A fitted model's guesses for known or invented materials:

Formula; Symmetry; Functional; Result
Ho4Ga12Ni3Pd14; Pnma; ML-r2SCAN; shear modulus 45.3 GPa
Pt₃Ga₅; P6₃/mmc; ML-r2SCAN; predicted energy gap 0.00 eV